Estimates for ideal, clean interfaces

[surrogate r2SCAN+rVV10] monoclinic MgV₂O₆(001)/orthorhombic AgCuS(001) stack: work of separation W_sep = 0.62 J/m2
[surrogate r2SCAN+rVV10] NiAs-type RhTe(101̄0)/rock-salt ErAs(100) stack: work of separation W_sep = 0.79 J/m2